Machine-learning estimates, not calculations

tetragonal TiAlN2(110) [rock salt (100)] with a tetragonal Mo2B(211) overlayer by surrogate r2SCAN+rVV10 => work of interfacial separation 2.5 J m-2
cubic LuIr2(111) with a tetragonal CoSn2(100) overlayer by surrogate r2SCAN+rVV10 => work of interfacial separation 3 J m-2
cubic Rb2O(100) with a tetragonal TaO2(100) overlayer by surrogate r2SCAN+rVV10 (remark: this method failed a lab check: work of separation) => work of interfacial separation 0.5 J m-2
hexagonal CaAgP(10-10) with a cubic Bi2Ru2O7(111) overlayer by surrogate r2SCAN+rVV10 (remark: this method failed a lab check: work of separation) => work of interfacial separation 2 J m-2